Calculated results with some random noise added

With approximate HSE06, we obtain for a nearest-neighbor pair of a H interstitial and N substituting for Si in diamond cubic Si (space group Fd-3m) an equilibrium binding energy at the valence band's top of 1.27 eV.
With approximate HSE06, we obtain for a complex of N on the O sublattice and Si occupying one Hf site at nearest-neighbour separation in m-HfO2 a pair binding energy at total charge -1 of 0.27 eV.
With approximate HSE06, we obtain for Mg on Ga's site next to Sn on Ga's site in β-Ga2O3 a pair binding energy (Mg_Ga(-1) + Sn_Ga(+1) → Mg_Ga–Sn_Ga(0)) of 0.68 eV.
Calculations on O on N's site next to a vacancy of N in wurtzite AlN with approximate HSE06 yield a reaction energy gain for O_N(0) + v_N(-1) → O_N–v_N(-1) of 1.86 eV.
Calculations on Zr on the Si sublattice immediately neighbouring the Cu interstitial in α-quartz SiO2 with approximate HSE06 yield a fixed-charge binding energy for Zr_Si(0) + Cu_i(+1) → Zr_Si–Cu_i(+1) of 0.26 eV.